Approximate values: calculated results with some random noise added.

Going by approximate HSE, the E_b (Hf_Si^{×} + Na_i′ → (Hf_Si-Na_i)′, isolated defects minus complex) for the Hf_Si–Na_i center in alpha-quartz silicon dioxide (P3_221) (remark: the host may rearrange around Hf_Si–Na_i(-1); the host may rearrange around Na_i(-1)) should be about 1.44 eV.
Going by approximate HSE, the E_b (E_F at midgap, isolated defects minus complex) for the Ge_Si–Ti_Si center in 4H-silicon carbide should be -0.08 eV.
The entry for Ag on Cd's site next to As on Te's site in zinc-blende CdTe (F-43m) records the approximate HSE E_b (E_F at the CBM, isolated defects minus complex) as -0.3 eV.
The E_b (B_Si^{×} + B_Si^{×} → (B_Si-B_Si)^{×}, isolated defects minus complex) obtained with approximate PBE0 for the B_Si–B_Si center in α-quartz silicon dioxide (remark: the host may rearrange around B_Si–B_Si(0)) is 2.03 eV.
The E_b (Mg_Hf′′ + Sr_Hf′′ → (Mg_Hf-Sr_Hf)′′′′, isolated defects minus complex) for the Mg_Hf–Sr_Hf center in monoclinic hafnia (P2_1/c) (remark: Mg_Hf–Sr_Hf(-4) may not be converged), according to approximate r²SCAN, is about -0.41 eV.
Modelling the Hf_Al–N_O center in corundum (aluminum oxide) with approximate HSE, one finds that the E_b (Hf_Al^{•} + N_O^{•} → (Hf_Al-N_O)^{••}, isolated defects minus complex) is about -0.06 eV.
